Machine-learning estimates, not calculations

{"formula": "alpha-Al2O3", "sg": "R-3c", "case": "C on Al's site next to Fe on Al's site", "xc": "ML-HSE06", "association energy (EF at the VBM, positive = bound) [eV]": -0.69}
{"formula": "monoclinic hafnia", "case": "Nb at the Hf position paired with a Co interstitial defect (Nb(Hf)–Co(i))", "xc": "ML-predicted HSE06", "association energy (Nb(Hf)^{+} + Co(i)^{3+} → (Nb(Hf)-Co(i))^{4+}, positive = bound) [eV]": -0.5}
{"formula": "4H-silicon carbide", "sg": "P6_3mc", "case": "Mn interstitial defect paired with a Si self-interstitial (Mn(i)–Si(i))", "xc": "ML-estimated HSE06", "remark": "shallow levels aren't counted", "ε(0/-) − Ev [eV]": 2.71}
{"formula": "monoclinic ZrO2", "sg": "P21/c", "case": "Ti on Zr's site next to Ti on Zr's site", "xc": "ML-predicted HSE06", "association energy (Ti(Zr)^{0} + Ti(Zr)^{+} → (Ti(Zr)-Ti(Zr))^{+}, positive = bound) [eV]": 0.17}